{"formula": "Si (111) covered by TaRh3", "xc": "ML-r²SCAN with HSE06 band edges", "remark": "this method failed a lab check", "φBn [eV]": 0.64}
{"formula": "InAs (100) covered by V2B3", "xc": "ML-r²SCAN with HSE06 band edges", "remark": "this method failed a lab check", "φBn [eV]": -0.40}
{"formula": "4H-SiC (0001) covered by VIr3", "xc": "ML-r²SCAN with HSE06 band edges", "remark": "this method failed a lab check", "φBn [eV]": 1.94}
{"formula": "TaGe2 on 6H-SiC(0001)", "xc": "ML-r²SCAN with HSE06 band edges", "remark": "this method failed a lab check", "φBn [eV]": 1.12}
{"formula": "CdTe (001) covered by Ta2AlC", "xc": "ML-r²SCAN with HSE06 band edges", "remark": "this method failed a lab check", "φBn [eV]": 0.26}
{"formula": "diamond (111) covered by Ag3Sn", "xc": "ML-r²SCAN with HSE06 band edges", "remark": "this method failed a lab check", "φBn [eV]": 4.03}
{"formula": "ZnO (000-1) covered by TaPt3", "xc": "ML-r²SCAN with HSE06 band edges", "remark": "this method failed a lab check", "φBn [eV]": 0.57}
{"formula": "ScNi2 on α-Ga2O3(11-20)", "xc": "ML-r²SCAN with HSE06 band edges", "remark": "this method failed a lab check", "φBn [eV]": 0.46}
{"formula": "Si (111) covered by ScGa, with segregated Er", "xc": "ML-r²SCAN with HSE06 band edges", "remark": "this method failed a lab check; 4f levels left out", "φBn [eV]": 0.27}
{"formula": "TiC on 4H-SiC(000-1)", "xc": "ML-r²SCAN with HSE06 band edges", "remark": "this method failed a lab check", "φBn [eV]": 0.36}
{"formula": "α-Ga2O3 (11-20) covered by Sc5Pb3", "xc": "ML-r²SCAN with HSE06 band edges", "remark": "this method failed a lab check", "φBn [eV]": 0.26}
{"formula": "4H-SiC (0001) covered by LaIr5", "xc": "ML-r²SCAN with HSE06 band edges", "remark": "this method failed a lab check", "φBn [eV]": 1.37}
{"formula": "Ga2AsSb (001) covered by Sc2Pt", "xc": "ML-r²SCAN with HSE06 band edges", "remark": "this method failed a lab check", "φBn [eV]": -0.12}
{"formula": "NbAl3 on GaP(001)", "xc": "ML-r²SCAN with HSE06 band edges", "remark": "this method failed a lab check", "φBn [eV]": 1.00}
{"formula": "F-terminated diamond (100) covered by Ni3B", "xc": "ML-r²SCAN with HSE06 band edges", "remark": "this method failed a lab check", "φBn [eV]": 1.45}
{"formula": "c-BN (001) covered by WIr3", "xc": "ML-r²SCAN with HSE06 band edges", "remark": "this method failed a lab check", "φBn [eV]": 3.48}